Estimates, from a fitted model

Yes — the room-temperature ML-estimated electrical resistivity of Ce2P is 70 μΩ cm.